Calculated results with some random noise added

A complex of a vacant O site and a H_i interstitial in bixbyite Sc2O3 was studied in approximate HSE06 (remark: the atom fills the vacancy), where its position of the +3/+1 level above the VBM equals 2.56 eV.
Within approximate HSE06, a H interstitial complexed with vanadium at the Si position in 4H-silicon carbide is found to have a (0/+) defect level above the top of the valence band of 1.03 eV.
Within approximate HSE06, one Ge atom in place of a host Si atom and the S_O substitutional defect on neighbouring sites in α-quartz SiO2 (remark: Ge_Si–S_O(+3) may not be converged; the host may rearrange around Ge_Si–S_O(+3)) is found to have a +3/+1 ionization level above the VBM of 0.26 eV.
Within approximate HSE06, interstitial hydrogen beside nitrogen substituting for oxygen in cubic Y2O3 is found to have a transition level above valence band (0/-2) of 4.65 eV.
A vacant N site in beta-Si3N4 was studied in approximate HSE06, where its thermodynamic charge transition level (-2/-3) from the valence band equals 5.33 eV.
Within approximate HSE06, the 1NN complex of Be at a site normally held by Al with Ca occupying one Al site in wurtzite AlN is found to have a 0/-1 ionization level above the VBM of 1.29 eV.
Within approximate HSE06, C substituting for O next to a single Y atom replacing Zr in HfZrO4 [Pc] (an ordered alloy) is found to have a location of ε(+2/+1) above the valence band edge of 3.34 eV.
The first-neighbour pair formed by the Al_Ti substitutional defect and one F atom in place of a host O atom in anatase TiO2 was studied in approximate HSE06, where its ε(+1/0) − E_V equals 0.89 eV.
Within approximate HSE06, the Al_Zr-Y_Zr pair in monoclinic ZrO2 [P21/c] (remark: the host may rearrange around Al_Zr–Y_Zr(0)) is found to have a location of ε(0/-2) above the valence band edge of 1.43 eV.
The nearest-neighbour configuration of substitutional Ge on the La site and Si occupying one La site in hexagonal La2O3 was studied in approximate HSE06 (remark: some electrons of Ge_La–Si_La(-4) may be the host's own; Ge_La–Si_La(-4) may not be converged; the host may rearrange around Ge_La–Si_La(-4)), where its transition level above valence band (-2/-4) equals 5.53 eV.
Within approximate HSE06, the O_As-V_Al complex in cubic AlAs is found to have a +1/0 thermodynamic level (from VBM) of 0.25 eV.
Within approximate HSE06, Zn on the Ga sublattice in the first coordination shell of substitutional N on the O site in monoclinic Ga2O3 (remark: N_O–Zn_Ga(+6) is lower with its parts further apart; N_O–Zn_Ga(+6) may not be converged; the host may rearrange around N_O–Zn_Ga(+4)) is found to have a +6/+4 charge-state transition energy above the VBM of 0.17 eV.
Within approximate HSE06, Al on Si's site next to N on O's site in ZrSiO4 [I41/amd] (remark: Al_Si–N_O(+4) has rearranged away from the named sites) is found to have a location of ε(+4/+3) above the valence band edge of 1.44 eV.
Si on the Ga sublattice and N occupying one As site side by side in zinc-blende GaAs [F-43m] was studied in approximate HSE06, where its +1/-1 charge-state transition energy above the VBM equals 1.48 eV.
The La_Hf-W_Hf complex in monoclinic HfO2 was studied in approximate HSE06, where its location of ε(-1/-2) above the valence band edge equals 4.25 eV.
Within approximate HSE06, a nearest-neighbor pair of an extra, interstitial N atom and P replacing a N atom in hexagonal GaN is found to have a location of ε(0/-1) above the valence band edge of 2.72 eV.